ML-r²SCAN+rVV10 predicts that Zr5Ge3(10-10) (P63/mcm) on top of barium metatantalate (100) (Pbcn), coincidence cell 4 (remark: this method failed a lab check) has a work of separation of 1.4 J/m².
ML-r²SCAN+rVV10 predicts that V3Sb(100) (Pm-3n) on top of HZO(110) (P-1) [baddeleyite (110)], coincidence cell 2 (remark: this method failed a lab check) has a work of separation of 2.3 J/m².
ML-r²SCAN+rVV10 predicts that SmRh(100) (Pm-3m) on top of ScAlN2(100) (Pmc21) [wurtzite (11-20)] (remark: this method failed a lab check) has a work of separation of 2.6 J/m².
ML-r²SCAN+rVV10 gives ScPt3(100) (Pm-3m) on top of yttrium disilicide (10-10) (P6/mmm) (remark: this method failed a lab check) a work of separation of 4.9 J/m².
ML-r²SCAN+rVV10 predicts that tin(110) (I41/amd) on top of lanthanum aluminate (11-20) (R-3c) (remark: this method failed a lab check) has a work of separation of 0.7 J/m².
ML-r²SCAN+rVV10 predicts that I4/mmm Ba4As2O(001) on Pnma YScO3(001) (remark: this method failed a lab check) has a work of separation of 0.9 J/m².
ML-r²SCAN+rVV10 gives ScPt(111) (Pm-3m) on top of Bi2In4S9(001) (P21/m) (remark: this method failed a lab check) a work of separation of 2.1 J/m².
ML-r²SCAN+rVV10 predicts that Ti9Se2(010) (Pbam) on top of SrMg2N2(10-11) (P-3m1) (remark: this method failed a lab check) has a work of separation of 1.2 J/m².
ML-r²SCAN+rVV10 predicts that P213 ZrOS(110) on R-3m RbErS2(10-14), fit 2 (remark: this method failed a lab check) has a work of separation of 0.8 J/m².
ML-r²SCAN+rVV10 gives indium(001) (I4/mmm) on top of magnesium chloride (0001) (P-3m1) (remark: this method failed a lab check) a work of separation of 0.2 J/m².
ML-r²SCAN+rVV10 predicts that Fm-3m TiN(100) on I4/m Ti5Se4(100) (remark: this method failed a lab check) has a work of separation of 0.8 J/m².
ML-r²SCAN+rVV10 gives lithium fluoride (100) (Fm-3m) on top of scandium fluoride (110) (Pm-3m), coincidence cell 2 (remark: this method failed a lab check) a work of separation of 0.5 J/m².
ML-r²SCAN+rVV10 predicts that CoPt(100) (P4/mmm) on top of barium magnesium niobate (01-11) (P-3m1) (remark: this method failed a lab check) has a work of separation of 1.9 J/m².
ML-r²SCAN+rVV10 gives nickel monoaluminide (110) (Pm-3m) on top of InGaAs2(100) (P-4m2) [zincblende (110)] (remark: this method failed a lab check) a work of separation of 1.5 J/m².
ML-r²SCAN+rVV10 predicts that cesium oxide (10-14) (R-3m) on top of iron monosilicide (100) (P213) (remark: this method failed a lab check) has a work of separation of 1.5 J/m².
ML-r²SCAN+rVV10 gives niobium diarsenide (001) (C2/m) on top of Ca4As2O(001) (I4/mmm) (remark: this method failed a lab check) a work of separation of 1.4 J/m².
ML-r²SCAN+rVV10 predicts that ZrMo2(111) (Fd-3m) on top of zinc telluride (110) (F-43m) (remark: this method failed a lab check) has a work of separation of 2.3 J/m².
ML-r²SCAN+rVV10 gives NaScO2(10-14) (R-3m) on top of thorium diselenide (001) (Pnma), coincidence cell 2 (remark: this method failed a lab check) a work of separation of 0.8 J/m².
ML-r²SCAN+rVV10 predicts that PtAl(100) (P213) on top of iridium(100) (Fm-3m) (remark: this method failed a lab check) has a work of separation of 4.2 J/m².
ML-r²SCAN+rVV10 predicts that Sr3SnO(100) (Pm-3m) on top of strontium oxide (100) (Fm-3m) (remark: this method failed a lab check) has a work of separation of 0.8 J/m².
ML-r²SCAN+rVV10 gives potassium bromide (100) (Fm-3m) on top of BaMg2Bi2(0001) (P-3m1) (remark: this method failed a lab check) a work of separation of 0.4 J/m².
ML-r²SCAN+rVV10 gives Aem2 Bi2TeO5(100) on Cmcm HfSi2(010), fit 3 (remark: this method failed a lab check) a work of separation of 2.2 J/m².
ML-r²SCAN+rVV10 gives F-43m ZnS(100) on P-3m1 PtS2(0001) (remark: this method failed a lab check) a work of separation of 0.4 J/m².
ML-r²SCAN+rVV10 predicts that YNiSb(110) (F-43m) on top of SrN2O6(110) (Pa-3) (remark: this method failed a lab check) has a work of separation of 1.3 J/m².